# Learned estimates of DFT results for known or invented materials (not simulated directly)

junction between CdSeTe (43.75% Te) and cadmium telluride on MgTe(110); ML-HSE06 + spin-orbit coupling (remark: this method failed a lab check); valence band lineup (CdSe<sub>0.5625</sub>Te<sub>0.4375</sub> measured from CdTe) -0.31 eV
Zr<sub>2</sub>Ag<sub>2</sub>Au (P4/mbm), (110)-oriented surface; ML-r²SCAN; surface energy σ 1.51 J m⁻²
Cu<sub>2</sub>V<sub>2</sub>S<sub>7</sub> (Fdd2), (110)-oriented surface, from the bulk band edges; ML-HSE; ionisation energy 6.51 eV
cubic Ca<sub>3</sub>BiN (110) on top of cubic gallium phosphide (100); ML-r²SCAN+rVV10 with HSE06 band edges; valence band lineup (Ca<sub>3</sub>BiN measured from GaP) 0.90 eV
SiAlO<sub>x</sub>N<sub>y</sub> glass (Si:Al = 77:23, O:N = 87:13); ML-r²SCAN+rVV10 (remark: a learned potential made the glass); mass density 2.48 g/cm³
4H-SiC–amorphous Ge<sub>0.8</sub>B<sub>0.2</sub>O<sub>1.38</sub>N<sub>0.35</sub> interface; ML-r²SCAN with hybrid band edges (remark: a learned potential made the glass; this method failed a lab check); conduction band lineup (Ge<sub>0.8</sub>B<sub>0.2</sub>O<sub>1.38</sub>N<sub>0.35</sub> measured from 4H-SiC) 0.30 eV
Zn<sub>0.4</sub>Mg<sub>0.39</sub>Hf<sub>0.11</sub>Sn<sub>0.1</sub>O<sub>1.21</sub> glass; ML-r²SCAN+rVV10 (remark: a learned potential made the glass); elastic modulus 119 GPa
junction between β-(Al<sub>0.25</sub>Ga<sub>0.75</sub>)<sub>2</sub>O<sub>3</sub> and β-Al<sub>1.25</sub>In<sub>0.5</sub>Ga<sub>0.25</sub>O<sub>3</sub> on β-Al<sub>1.25</sub>Ga<sub>0.75</sub>O<sub>3</sub>(001); an ML model of a dielectric-dependent hybrid + spin-orbit coupling (remark: this method failed a lab check); valence band lineup (β-Al<sub>0.5</sub>Ga<sub>1.5</sub>O<sub>3</sub> measured from β-Al<sub>1.25</sub>In<sub>0.5</sub>Ga<sub>0.25</sub>O<sub>3</sub>) -0.01 eV